Crystal & Space group & Theory & Compression modulus [GPa] \\
\hline
CaRhGa₂ & #63 & ML-r²SCAN & 71 \\